| formula | symmetry | functional | estimated band gap [eV] |
|---|---|---|---|
| Cs2TeS4 | C2/m | ML-HSE06 | 2.28 |
| C14H17FO4 | P-1 | ML-HSE06 | 4.48 |
| CeY2Rb2S6 | C2/m | ML-HSE06 | 2.55 |
| Bi5Tl11O12 | Cm | ML-HSE06 | 1.58 |
| SnCaSrBa2Ge | Pm | ML-HSE06 | 0.38 |
| BiTiP3O12 | R-3 | ML-HSE06 | 2.84 |
| Pu4Ce2Br3F12 | R-3m | ML-HSE06 | 0.07 |
| Ca6V2O | P21/c | ML-HSE06 | 0.00 |
| PaRbLiBr6 | P-31c | ML-HSE06 | 3.40 |
| SnSc2Au4 | R-3m | ML-HSE06 | 0.00 |
| Co3BN3 | P63/m | ML-HSE06 | 0.36 |
| SnLa3Li3F16 | P-4 | ML-G0W0 with spin-orbit coupling | 10.45 |
| SnSc2O | R-3m | ML-HSE06 | 0.00 |
| Sr2GeSc2 | P4/mbm | ML-HSE06 | 0.00 |
| CaTl2Te2 | R-3m | ML-HSE06+D3 | 1.11 |
| ScSrON | P4/nmm | ML-HSE06 | 2.66 |
| BaGa2O4 | P21 | ML-HSE06 | 4.86 |
| Zn3Sb2P4 | P21/c | ML-HSE06 | 1.04 |
| YCrCoGeO8 | Cc | ML-HSE06 | 2.18 |
| Al2MgAu8 | C2 | ML-HSE06 | 0.00 |
| Hf6C3ON2 | C2/m | ML-HSE06 | 0.00 |
| Na2CN2 (disodium cyanamide) | R-3m | ML-HSE06 | 4.32 |
| Sc6Se5 | C2/m | ML-HSE06 | 0.00 |
| HgZn2Ge2Se6 | Pna21 | ML-DD-r2SCANH with spin-orbit coupling | 2.11 |